Neural-network predictions for materials that may not exist.

ML-r²SCAN shifted to the HSE06 gap run on Ca11Pa4Te6S15 in C2/c finished: estimated energy difference ΔE (absorption onset minus band gap) = 0.150 eV
ML-r²SCAN+U+rVV10 shifted to the HSE06 gap run on HfIF3 in P-1 finished: estimated energy difference ΔE (absorption onset minus band gap) = 0.186 eV
ML-r²SCAN shifted to the HSE06 gap+SOC run on Ca2YTaO6 in C2/m finished: estimated energy difference ΔE (absorption onset minus band gap) = 0.315 eV
ML-r²SCAN shifted to the HSE06 gap run on RaCaY4O8 in Cmce finished: estimated energy difference ΔE (absorption onset minus band gap) = 0.508 eV
ML-r²SCAN shifted to the HSE06 gap run on MnWAlO8 in P6/mcc finished: estimated energy difference ΔE (absorption onset minus band gap) = 0.126 eV
ML-r²SCAN shifted to the HSE06 gap run on ZnScGaZrN4 in R3m finished: estimated energy difference ΔE (absorption onset minus band gap) = 0.497 eV
ML-r²SCAN shifted to the HSE06 gap+SOC run on Y3Ag3HfS8 in R-3m finished: estimated energy difference ΔE (absorption onset minus band gap) = 0.357 eV
ML-r²SCAN shifted to the HSE06 gap run on La3AgSiS7 in P6_3 finished: estimated energy difference ΔE (absorption onset minus band gap) = 0.468 eV
ML-r²SCAN+U shifted to the HSE06 gap run on titanyl nitrate in Imm2 finished: estimated energy difference ΔE (absorption onset minus band gap) = 0.131 eV
ML-r²SCAN+rVV10 shifted to the HSE06 gap run on CsYI4 in C2/c finished: estimated energy difference ΔE (absorption onset minus band gap) = 0.171 eV
ML-r²SCAN+rVV10 shifted to the HSE06 gap run on BaTbPrCl8 in C2/m (remark: 4f levels left out) finished: estimated energy difference ΔE (absorption onset minus band gap) = 0.211 eV
ML-r²SCAN shifted to the HSE06 gap run on Ra2YOsO6 in Fm-3m finished: estimated energy difference ΔE (absorption onset minus band gap) = 0.921 eV
ML-r²SCAN shifted to the HSE06 gap run on Cs16CeHf7F48 in C2/c finished: estimated energy difference ΔE (absorption onset minus band gap) = 0.553 eV
ML-r²SCAN shifted to the HSE06 gap run on FrLiSnW3O12 in R3m finished: estimated energy difference ΔE (absorption onset minus band gap) = 0.155 eV
ML-r²SCAN shifted to the HSE06 gap run on BaNa2ZrMnSe5 in P-1 finished: estimated energy difference ΔE (absorption onset minus band gap) = 0.173 eV
ML-r²SCAN+U+rVV10 shifted to the HSE06 gap run on Li2Ni5O6 in C2 finished: estimated energy difference ΔE (absorption onset minus band gap) = 0.274 eV
ML-r²SCAN+rVV10 shifted to the HSE06 gap run on LaBe3In2Ag3Se9 in Pnnm finished: estimated energy difference ΔE (absorption onset minus band gap) = 0.228 eV
ML-r²SCAN+U shifted to the HSE06 gap run on Ce2Ti5BeNiP3O24 in R3 finished: estimated energy difference ΔE (absorption onset minus band gap) = 0.056 eV
ML-r²SCAN shifted to the HSE06 gap run on LiScVO4 in Cmcm finished: estimated energy difference ΔE (absorption onset minus band gap) = 0.153 eV
ML-r²SCAN+rVV10 shifted to the HSE06 gap run on lead sulfate in Pnma finished: estimated energy difference ΔE (absorption onset minus band gap) = 0.177 eV
ML-r²SCAN+rVV10 shifted to the HSE06 gap run on AuAlTe2 in Cc finished: estimated energy difference ΔE (absorption onset minus band gap) = 0.557 eV
ML-r²SCAN shifted to the HSE06 gap run on Fe2SrPtO6 in C2/m finished: estimated energy difference ΔE (absorption onset minus band gap) = 0.162 eV
ML-r²SCAN shifted to the HSE06 gap run on SrV2O3(PO4)2 in P1 finished: estimated energy difference ΔE (absorption onset minus band gap) = 0.126 eV
ML-r²SCAN shifted to the HSE06 gap run on rubidium permanganate in Aem2 finished: estimated energy difference ΔE (absorption onset minus band gap) = 0.049 eV